compound & space group & system & method & remark & result \\
\hline
TiCaAs2 & Fmm2 & - & ML-DFT-r2SCAN & - & density 4.44 g/cm³ \\
Ca3PCl3 & Pm-3m & Cl vacancy & ML-DFT-HSE06 & further charges may be stable & transition level below conduction band (+1/0) 1.09 eV \\
ordered SrSe0.2Te0.8 & Fdd2 & - & ML-DFT-r2SCAN & - & density 4.66 g/cm³ \\
Tc2Lu2O7 & P1 & - & ML-r2SCAN+U shifted to the HSE06 gap & - & refractive index at 589 nm 2.60 \\